Surrogate-model predictions

According to ML-r2SCAN+rVV10, cubic NaCl (100) on top of rhombohedral Ba2NF (10-14) has a work of separation W_sep of 0.59 J/m^2.
At the ML-r2SCAN+rVV10 level, Zr-terminated orthorhombic perovskite-structured SrZrO3 (010) covered by Sr (111) (remark: this method failed a lab check: a work of adhesion's change between two substrates) shows a work of separation W_sep of 1.16 J/m^2.